Q: What does ML-r²SCAN+rVV10 give for C$_{12}$H$_{23}$AsSe [P-1]?
A: The valence-band hole effective mass is 9 m_0.

Q: What does ML-r²SCAN+rVV10 give for ScY$_{3}$Rb$_{4}$S$_{8}$ [P3$_{2}$] (remark: without LO-TO splitting)?
A: The ω$_{max}$(Γ) is 326 cm⁻¹.